| formula | space group | case | functional | result |
|---|---|---|---|---|
| Ba₄CuSb₃Te₃ | I4̄2d, No. 122 | T/K = 300 | ML-DFT-r2SCAN | lattice thermal conductivity without isotope scattering 1.0 W m-1 K-1 |
| InHSO | Pnnm | - | ML-DFT-r2SCAN | κL (avg., isotopically pure, 300 K, r2SCAN-BTE) 6 W m-1 K-1 |
| Cd₂Hg₂Te₃Se | P1̄, No. 2 | T/K = 300 | ML-r2SCAN+rVV10 | lattice thermal conductivity without isotope scattering 0.5 W m-1 K-1 |
| Yb3P6O6N8 | P-3 | at 300 K | ML-DFT-r2SCAN | lattice thermal conductivity without isotope scattering 1.3 W m-1 K-1 |
| CaCuBa14O16 | Pmmm | at 300 K | ML-DFT-r2SCAN | lattice thermal conductivity without isotope scattering 2.1 W m-1 K-1 |
| Sr3SbN | Pnma | at 300 K | ML-r2SCAN+rVV10 | lattice thermal conductivity without isotope scattering 2.0 W m-1 K-1 |
| MgCd(CO₃)₂ | R3̄, No. 148 | T/K = 300 | ML-DFT-r2SCAN | lattice thermal conductivity without isotope scattering 6 W m-1 K-1 |
| CrFeCu₃O₂F₁₁ | P2₁/m, No. 11 | T/K = 300 | ML-r2SCAN+U | lattice thermal conductivity without isotope scattering 1.8 W m-1 K-1 |
| AgScV₂O₇ | C2, No. 5 | T/K = 300 | ML-DFT-r2SCAN | lattice thermal conductivity without isotope scattering 1.4 W m-1 K-1 |
| Fe₆Cd₃Sb₄S₁₂ | R3, No. 146 | temperature: 300 | ML-DFT-r2SCAN | κL (avg., isotopically pure, 300 K, r2SCAN-BTE) 1.8 W m-1 K-1 |
| MgSiO3 | R-3 | - | ML-DFT-r2SCAN | κL (avg., isotopically pure, 300 K, r2SCAN-BTE) 26 W m-1 K-1 |
| SrSb2Te4 | R-3m | at 300 K | ML-r2SCAN+rVV10 | lattice thermal conductivity without isotope scattering 1.6 W m-1 K-1 |
| Zn₈Cu₄Hg₅S₁₅ | C2/m, No. 12 | T/K = 300 | ML-DFT-r2SCAN | lattice thermal conductivity without isotope scattering 1.1 W m-1 K-1 |
| VGa3Mn4O12 | P6322 | at 300 K | ML-r2SCAN+U | lattice thermal conductivity without isotope scattering 7 W m-1 K-1 |
| K₄MnW₄O₁₅ | P3̄, No. 147 | T/K = 300 | ML-r2SCAN+U | lattice thermal conductivity without isotope scattering 1.1 W m-1 K-1 |
| SrHfGe₂O₇ | C2, No. 5 | T/K = 300 | ML-DFT-r2SCAN | lattice thermal conductivity without isotope scattering 3.0 W m-1 K-1 |
| molybdenum nitride trichloride (MoNCl₃) | P1̄, No. 2 | T/K = 300 | ML-r2SCAN+rVV10 | lattice thermal conductivity without isotope scattering 1.1 W m-1 K-1 |
| Ba12Lu7AlO24 | P4bm | at 300 K | ML-DFT-r2SCAN | lattice thermal conductivity without isotope scattering 1.4 W m-1 K-1 |
| LaAl₂P₃ | Cc, No. 9 | T/K = 300 | ML-DFT-r2SCAN | lattice thermal conductivity without isotope scattering 4 W m-1 K-1 |
| gallium(III) sulfide (Ga₂S₃) | Pnma, No. 62 | T/K = 300 | ML-r2SCAN+rVV10 | lattice thermal conductivity without isotope scattering 8 W m-1 K-1 |
| SmPSe₄ | Cmc2₁, No. 36 | T/K = 300 | ML-DFT-r2SCAN | lattice thermal conductivity without isotope scattering 1.3 W m-1 K-1 |
| AlCdSb₂AsSe₅ | P1, No. 1 | T/K = 300 | ML-r2SCAN+rVV10 | lattice thermal conductivity without isotope scattering 1.3 W m-1 K-1 |
| Cs₅InBr₆ | C2/m, No. 12 | T/K = 300 | ML-r2SCAN+rVV10 | lattice thermal conductivity without isotope scattering 0.4 W m-1 K-1 |
| CsTmMgS₃ | Cmcm, No. 63 | T/K = 300 | ML-r2SCAN+rVV10 | lattice thermal conductivity without isotope scattering 2.5 W m-1 K-1 |
| Ba6La4Ge5Te10S10 | P21/m | at 300 K | ML-r2SCAN+rVV10 | lattice thermal conductivity without isotope scattering 0.8 W m-1 K-1 |
| Cs2AlCrF8 | C2 | at 300 K | ML-DFT-r2SCAN | lattice thermal conductivity without isotope scattering 1.2 W m-1 K-1 |
| Cs8PdI6 | Pm-3m | at 300 K | ML-r2SCAN+rVV10 | lattice thermal conductivity without isotope scattering 0.5 W m-1 K-1 |
| CsRb₂Np₃O₁₂ | R3̄m, No. 166 | T/K = 300 | ML-DFT-r2SCAN | lattice thermal conductivity without isotope scattering 1.5 W m-1 K-1 |
| HfSiS₄ | P1̄, No. 2 | T/K = 300 | ML-r2SCAN+rVV10 | lattice thermal conductivity without isotope scattering 6 W m-1 K-1 |
| Li₉Cd₉Sb₂As₆P | P3̄m1, No. 164 | - | ML-DFT-r2SCAN | κL (avg., isotopically pure, 300 K, r2SCAN-BTE) 1.2 W m-1 K-1 |
| ZnGaPO | Pca2₁, No. 29 | T/K = 300 | ML-DFT-r2SCAN | lattice thermal conductivity without isotope scattering 16 W m-1 K-1 |
| BaSr2I6 | C2/c | at 300 K | ML-DFT-r2SCAN | lattice thermal conductivity without isotope scattering 0.4 W m-1 K-1 |